Estimates for ideal, clean interfaces

We ran ML-estimated r2SCAN+rVV10 on PtSn2(110) on top of Nb3Ge(110) and found that its work per unit area to separate the interface into two free surfaces is 2.8 J/m^2. We ran ML-estimated r2SCAN+rVV10 on MgAl2Se4(0001) on top of GaP(111)B and found that its work per unit area to separate the interface into two free surfaces is 0.3 J/m^2. When BaSrTi2O6(100) [perovskite (110)] on top of PtP2(110) is calculated with ML-estimated r2SCAN+rVV10, the work per unit area to separate the interface into two free surfaces is 1.4 J/m^2. We ran ML-estimated r2SCAN+rVV10 on LaGa2(0001) on top of BaCu2Se2(101) (remark: this method failed a lab check: work of separation) and found that its work per unit area to separate the interface into two free surfaces is 2 J/m^2. We ran ML-estimated r2SCAN+rVV10 on Cu2ZnSnS4(100) on top of hexagonal GaN(11-20) and found that its work per unit area to separate the interface into two free surfaces is 0.8 J/m^2. When P-3m1 HfTe2(0001) on F-43m GaAs(111)A is calculated with ML-estimated r2SCAN+rVV10 (remark: this method failed a lab check: work of separation), the work per unit area to separate the interface into two free surfaces is 0.5 J/m^2. We ran ML-estimated r2SCAN+rVV10 on P4/mmm TiAl(101) on Im-3m Cr(100) and found that its work per unit area to separate the interface into two free surfaces is 3.1 J/m^2. We ran ML-estimated r2SCAN+rVV10 on C2/m Sr2Ru3O10(100) on Pm-3m BaMoO3(111) and found that its work per unit area to separate the interface into two free surfaces is 3.2 J/m^2. We ran ML-estimated r2SCAN+rVV10 on I41/amd WB(001) on P63/mmc Pr(0001) and found that its work per unit area to separate the interface into two free surfaces is 3.2 J/m^2. We ran ML-estimated r2SCAN+rVV10 on Al(111) on Ta3N5(110) (pseudobrookite structure) (remark: this method failed its lab check) and found that its reversible work per unit area to separate the interface into two free surfaces is 1.3 J/m^2. When Hf(10-11) on top of NbP(001) is calculated with ML-estimated r2SCAN+rVV10, the work per unit area to separate the interface into two free surfaces is 4.3 J/m^2. We ran ML-estimated r2SCAN+rVV10 on Ti2AlN(0001) on top of Zr3AlN(001) and found that its work per unit area to separate the interface into two free surfaces is 3.7 J/m^2. We ran ML-estimated r2SCAN+rVV10 on R-3 ZnSnF6(01-12) on 4H SiC(11-20) and found that its work per unit area to separate the interface into two free surfaces is 2.8 J/m^2. When MoB(001) on top of Ca4Bi2O(001) is calculated with ML-estimated r2SCAN+rVV10 (remark: this method failed a lab check: work of separation), the work per unit area to separate the interface into two free surfaces is 1.2 J/m^2. We ran ML-estimated r2SCAN+rVV10 on P42/mnm MoO2(001) on C2/m TaTe2(20-1) and found that its work per unit area to separate the interface into two free surfaces is 0.7 J/m^2. When Ta2Ni(211) on top of Ag3Sn(001) is calculated with ML-estimated r2SCAN+rVV10, the work per unit area to separate the interface into two free surfaces is 3 J/m^2.